# A fitted model's guesses for real and hypothetical materials (not simulated directly)

compound & symmetry & case & method & remark & result \\
\hline
Bi$_{4}$Sb$_{12}$Te$_{5}$S$_{15}$O$_{4}$ & Cmmm, no. 65 & - & ML-r2SCAN+rVV10 & - & static k value 133 \\
Sc$_{3}$Cr$_{10}$Fe$_{6}$Ge$_{11}$ & I4/mmm, no. 139 & - & ML-r²SCAN & - & predicted VBM–CBM gap 0.00 eV \\
Al$_{4}$SnSe$_{7}$ & Pc, no. 7 & F substitutional on Se ($\mathrm{F_{Se}}$), in the growth that favours it most & ML-r2SCAN+rVV10 with HSE06 band edges & further charges may be stable & formation energy ΔE$_{f}$ with the Fermi level at the center of the bandgap 1.16 eV \\
C$_{17}$H$_{15}$IO$_{2}$S & P-1, no. 2 & - & ML-HSE & - & predicted VBM–CBM gap 3.78 eV \\
Bi$_{3}$SbS$_{6}$ & R-3m, no. 166 & neutral Bi vacancy ($\mathrm{V_{Bi}}$), Bi-rich & ML-r2SCAN+rVV10 & - & defect formation enthalpy ΔH$_{f}$ 2.49 eV \\
PdH/CdZnTe$_{2}$(110) interface & - & - & ML-r2SCAN with HSE06 band edges & this method failed a lab check & barrier height Φ$_{Bn}$ 0.61 eV \\
La$_{4}$Zr$_{3}$O$_{12}$ & R-3, no. 148 & neutral O vacancy ($\mathrm{V_{O}}$), O-rich & ML-r²SCAN & - & defect formation enthalpy ΔH$_{f}$ 6.55 eV \\
Y$_{8}$Ge$_{3}$OS$_{4}$ & R-3m, no. 166 & - & ML-r²SCAN & - & free-carrier plasma frequency 3.16 eV \\
amorphous silicon-nitrogen-oxygen-hydrogen (58 at.% Si, 28 at.% N, 3 at.% O and 11 at.% H, 1.671 g/cc) & - & - & ML-r2SCAN+rVV10 & a learned potential made the glass & E-modulus 58 GPa \\
Na2CdSnSe4 & I-42m & - & ML-HSE & - & predicted VBM–CBM gap 2.10 eV \\
β-AlGaO$_{3}$/β-(Al$_{0.75}$In$_{0.25}$)$_{2}$O$_{3}$, strained to β-Ga$_{2}$O$_{3}$ (−201) & - & - & an ML model of a dielectric-dependent hybrid with spin–orbit coupling & this method failed a lab check & hole barrier from β-AlGaO$_{3}$ into β-Al$_{1.5}$In$_{0.5}$O$_{3}$ -0.14 eV \\
β-AlIn$_{0.25}$Ga$_{0.75}$O$_{3}$/β-Al$_{1.25}$In$_{0.25}$Ga$_{0.5}$O$_{3}$, strained to β-Al$_{1.5}$Ga$_{0.5}$O$_{3}$ (010) & - & - & an ML model of a dielectric-dependent hybrid with spin–orbit coupling & this method failed a lab check & hole barrier from β-AlIn$_{0.25}$Ga$_{0.75}$O$_{3}$ into β-Al$_{1.25}$In$_{0.25}$Ga$_{0.5}$O$_{3}$ 0.09 eV \\
Zn2Ga3Ge5 & I4/mmm & - & ML-r²SCAN & - & ΔE$_{f}$ 0.21 eV atom⁻¹ \\
bcc vanadium & - & dilute solid solution of lanthanum & ML-r²SCAN & - & enthalpy of dissolution of the solute from its elemental form 3.38 eV \\
InGaO3 & P63/mmc & Mg on Ga's site & ML-HSE & further charges may be stable & (0/1-) thermodynamic transition level above the valence band edge 0.78 eV \\
ScIn$_{2}$AsPtRh & P2/m, no. 10 & - & ML-PBEsol with spin–orbit coupling & - & intrinsic resistivity at 300 K 35.8 micro-ohm cm \\